ML-r2SCAN meta-GGA predicts that the (20-1) surface of LaNb3O9 (P21/m) has an ionisation energy of 7.0 eV. ML-r2SCAN meta-GGA predicts that the H<sub>2</sub>TeO<sub>4</sub> (1 0 0) surface (#91) has an ionisation energy of 8.0 eV. ML-r2SCAN meta-GGA predicts that the Ta<sub>2</sub>AlBO<sub>8</sub> (11-23) surface (#146) has an ionisation energy of 7.5 eV. ML-r2SCAN meta-GGA gives a (118)-oriented surface of Al4BiN5 (I-4m2) an ionisation energy of 4.7 eV. ML-r²SCAN+rVV10 gives the Sc<sub>2</sub>Ge<sub>2</sub>Te<sub>5</sub> (0 0 1) surface (#8) an ionisation energy of 5.1 eV. ML-r2SCAN meta-GGA predicts that the Rb<sub>2</sub>SrAs<sub>2</sub>O<sub>6</sub> (0 0 1) surface (#12) has an ionisation energy of 4.2 eV. ML-r²SCAN+rVV10 predicts that the BrF<sub>3</sub> (1 1 0) surface (#36) has an ionisation energy of 8.4 eV. ML-r2SCAN meta-GGA predicts that the La<sub>3</sub>SiO<sub>2</sub>N<sub>3</sub> (1 0 1) surface (#42) has an ionisation energy of 3.7 eV.